Example 2.3. KGaNb2O7 has an ML-estimated static dielectric constant of 24.5.